Machine-learning estimates for known or invented materials (not first-principles results):

- MoNi (Pmma): ML-r2SCAN+rVV10 G 99 GPa
- Sc2Ta3Al2Fe2Co2Cu (P4/mmm): ML-DFT (r2SCAN) G 88 GPa
- K4Zr5O12 (P2/c): ML-r2SCAN+rVV10 G 43.2 GPa
- monoclinic VSrCsSe4 (P21/m): ML-r2SCAN+rVV10 G 9.3 GPa
- tetragonal AcCr4N5 (I4/m): ML-DFT (PBEsol) G 117 GPa
- orthorhombic PdS2 (Pnma): ML-DFT (r2SCAN) G 26.1 GPa
- monoclinic SnK3As3 (Cm): ML-r2SCAN+rVV10 G 12.1 GPa
- monoclinic Pt4IrS2 (C2/m): ML-r2SCAN+rVV10 G 57 GPa
- monoclinic Co3CuGe2 (Cm): ML-DFT (r2SCAN) G 65 GPa
- tetragonal PbV6S4O4 (I4mm): ML-DFT (r2SCAN) G 48.2 GPa
- TiCo4Zn3 (P21): ML-DFT (r2SCAN) G 67 GPa
- orthorhombic InPdSb (Cmce): ML-DFT (r2SCAN) G 27.8 GPa
- Ti18BC15 (C2/m): ML-DFT (r2SCAN) G 170 GPa
- trigonal AgScYLiTe4 (P3m1): ML-r2SCAN+rVV10 G 15.5 GPa
- rhombohedral Sn4PtRh2 (R-3m): ML-DFT (r2SCAN) G 43.3 GPa
- La2Ni5P2 (P4/mmm): ML-DFT (r2SCAN) G 41.1 GPa
- monoclinic IrCuSrGe3 (P21/m): ML-r2SCAN+rVV10 G 46.3 GPa
- cubic NiAs (Fm-3m): ML-DFT (r2SCAN) G 35.6 GPa
- Ni5CSb (P-3m1): ML-DFT (r2SCAN) G 52 GPa
- tetragonal AgCuAl8Mg2Ca (P4/nmm): ML-DFT (r2SCAN) G 41.2 GPa
- Nb3InSn3Bi3 (P4/nmm): ML-r2SCAN+rVV10 G 54 GPa
- hexagonal LaO3H3 (P63/m): ML-DFT (r2SCAN) G 24.7 GPa
- tetragonal Ca2Ge4InAs3 (P-4m2): ML-DFT (r2SCAN) G 18.9 GPa
- trigonal Sn3Ba9O2 (P-3m1): ML-DFT (r2SCAN) G 20.4 GPa